# Predictions of a model fitted to DFT for real and hypothetical materials (not first-principles results)

A neutral C vacancy in Ac$_{3}$CBr$_{5}$ (P$\bar{1}$, No. 2) (C-rich conditions) was studied in ML-r2SCAN+rVV10, where its defect formation energy without geometry optimisation equals 2.82 eV.